## a-Be0.5Ti0.5O0.91N0.39 in contact with GaN
ML-r2SCAN with hybrid band edges results
remark: a learned potential made the glass; this method failed a lab check
conduction band offset ΔE_c (positive if lower in GaN): 0.5 eV